Properties predicted by machine learning for possibly hypothetical materials:

Calculations on Rb₃Pb₂PaSe₆ (C2/m) with ML-hybrid DFT (HSE06) yield a predicted energy gap of 2.4 eV. Calculations on Ce4PdO9 (Fmmm) with ML-hybrid DFT (HSE06) yield a predicted energy gap of 2.5 eV. With ML-hybrid DFT (HSE06), we obtain for Gd18In2Ga3Bi12Te20 (P-6m2) a predicted energy gap of 0.0 eV. With ML-hybrid DFT (HSE06), we obtain for NaAuHfO3 (P21/m) a predicted energy gap of 3.0 eV. Calculations on Ba₂PH (R3̄m) with ML-hybrid DFT (HSE06) yield a predicted energy gap of 1.8 eV. Calculations on Ca₂MnScO₆ (P2₁/c) with ML-hybrid DFT (HSE06) yield a predicted energy gap of 0.0 eV. With ML-hybrid DFT (HSE06), we obtain for Rb₂SiBr₆ (Fm3̄m) a predicted energy gap of 2.5 eV. With ML-hybrid DFT (HSE06), we obtain for AgCoSbO4 (P-1) a predicted energy gap of 1.7 eV. With ML-hybrid DFT (HSE06), we obtain for Eu₂Gd₂Y₂BeCuO₁₀ (Pnma) a predicted energy gap of 1.6 eV. Calculations on LiSr2TaN3F (Pbca) with ML-DD-RSH-CAM with spin-orbit coupling yield a predicted energy gap of 4.4 eV. Calculations on Na₂LiVF₆ (P2₁/c) with ML-hybrid DFT (HSE06) yield a predicted energy gap of 3.6 eV. Calculations on ordered Ba₀.₈₇₅Sr₀.₁₂₅Ga₄O₇ (C2) with ML-hybrid DFT (HSE06) yield a predicted energy gap of 4.3 eV. Calculations on H₂MgCl₄ (Imma) with ML-evGW0 yield a predicted energy gap of 9.4 eV. Calculations on Cs2Eu2(SeO3)(TeO3)I4 (Pm) with ML-hybrid DFT (HSE06) yield a predicted energy gap of 1.7 eV. Calculations on Sr₃Ca₃BeCdO₈ (Pnnm) with ML-HSE06+D3 yield a predicted energy gap of 4.1 eV. With ML-PBE0, we obtain for AlHSiO₄ (P2/m) a predicted energy gap of 8.7 eV. Calculations on K2O (P42/mnm) with ML-hybrid DFT (HSE06) yield a predicted energy gap of 2.3 eV. Calculations on Pb₁₆FeY₁₅O₄₈ (P1) with ML-hybrid DFT (HSE06) yield a predicted energy gap of 1.9 eV. With ML-hybrid DFT (HSE06), we obtain for K6HI5 (C2/m) a predicted energy gap of 4.7 eV. Calculations on ordered Ga₀.₅Al₀.₅Se (R3m) with ML-hybrid DFT (HSE06) yield a predicted energy gap of 1.9 eV. With ML-hybrid DFT (HSE06), we obtain for AsOsAu₂O₂ (P4/nmm) a predicted energy gap of 0.0 eV. Calculations on CaCd₃Br₈ (R3̄m) with ML-hybrid DFT (HSE06) yield a predicted energy gap of 4.1 eV. Calculations on Bi₃PrAl₄O₁₂ (Pm) with ML-hybrid DFT (HSE06) (remark: 4f levels left out) yield a predicted energy gap of 4.1 eV. Calculations on Ag3IrO4 (P4122) with ML-hybrid DFT (HSE06) yield a predicted energy gap of 1.0 eV.